Estimates, from a fitted model

Columns: ML-estimated Debye characteristic temperature [K]; ML-estimated thermal conductivity [W/(m K)]; ML-estimated melting point [K]; ML-estimated volume per atom [Å³]; ML-estimated Young's modulus [gigapascals]
K0.3Cs0.7: 47.3, 21.0, 314, 102, 2.1
cubic Hf0.08La0.92Be13 (Fm-3c, cubic): 890, 40.4, 1980, 10.1, 260
Ce2H3Si5: 401, 5.0, 1272, 15.8, 120
La23P7Sc4: 204, 7.8, 1481, 31, 66
La2Br2F: 188, 1.41, 1292, 28, 40
ZnSbSeO: 221, 1.69, 1058, 21, 53
LaTa2Cu2Se2O4: 276, 1.45, 1658, 15.4, 130
Ba3NiRhO6: 293, 1.75, 1649, 15.2, 110
Li4S0.3Sn0.7Se4O13: 332, 1.29, 840, 13.4, 50
Ba5Ge5Pb2O17: 301, 1.42, 1542, 17.1, 80
Ti3Al0.66Ga0.34: 468, 7.0, 1745, 16.7, 150
DyFe4As12: 414, 2.85, 1370, 16.7, 200
rhombohedral Nb0.79Ta0.21S2 (R3m, rhombohedral): 288, 8.5, 1582, 19.4, 80
cubic Nb0.9Hf0.1 (Im-3m, cubic): 246, 25.9, 2530, 18.5, 90
cubic Zr0.03Ta0.97 (Im-3m, cubic): 257, 47.9, 3190, 18.2, 180
YPtV: 246, 4.53, 1877, 18.9, 120